Surrogate-model predictions

## Sc2O3 (space group Ia-3), interstitially diffusing Ta, q = +3, bixbyite
surrogate r2SCAN results
migration barrier: 2.16 eV

## zinc-blende SiGe (space group F-43m), one H atom in an interstitial position next to N on the Si sublattice, an ordered alloy
ML-estimated HSE06 results
binding energy (positive if they attract) (between neutral defects): 2.07 eV

## 3C-SiC, complex of the Li_i defect and a single B atom replacing Si at nearest-neighbour separation
ML-predicted HSE06 results
binding energy evaluated at the valence band's top: 0.63 eV

## BeO, +5 state of Ta in interstitial configuration, wurtzite
ML-predicted r2SCAN results
migration barrier: 3.55 eV